These calculated values have been blurred a little, so none is exact

1. InGaAs2 (space group P-4m2), +1 state of interstitial H, ordered zinc-blende: approximate r2SCAN kinetic barrier to long-range diffusion (along [0 1 0]) 0.84 eV
2. Hf0.5Zr0.5O2 in hafnia's polar orthorhombic form, with Hf and Zr in alternate (001) planes, +3 state of diffusing Fe interstitials, unpaired electrons: 1: approximate r2SCAN (remark: If the spin changes on the way, to 3 unpaired electrons, the barrier in r2SCAN in the smaller cell could be as low as 2.37 eV; If the spin changes on the way, to 5 unpaired electrons, the barrier in r2SCAN could be as low as 2.23 eV; If the spin changes on the way, to 5 unpaired electrons, the barrier in HSE06 could be as low as 2.06 eV) kinetic barrier to long-range diffusion (along [1 0 0]) 3.15 eV